Calculated results with some random noise added

| Crystal | Case | Theory | Migration energy (Em) parallel to [0 0 1] [eV] |
|---|---|---|---|
| zircon-type ZrSiO4 | Cl hopping between interstitial positions, q=+1 | approximate r2SCAN | 0.15 |